Surrogate-model predictions

monoclinic HfO2, Ag_Hf-Mg_Hf pair by ML-estimated HSE06 (remark: shallow levels aren't counted) -> thermodynamic -3/-4 level above the valence band 2.39 eV